Surrogate-model predictions

formula & symmetry & case & functional & result \\
\hline
alpha-quartz SiO2 & - & complex of vanadium at an interstitial site and fluorine at an interstitial site & ML-HSE06 & E_bind (positive means attraction) for F_i′ + vanadium_i′ ⇌ (F_i-vanadium_i)′′ -0.32 eV \\
θ-Al2O3 & C2/m & As_Al substitution paired with a missing oxygen atom & ML-estimated HSE06 & binding energy (positive if they attract) (As_Al(0) + v_O(0) → As_Al–v_O(0)) 1.59 eV \\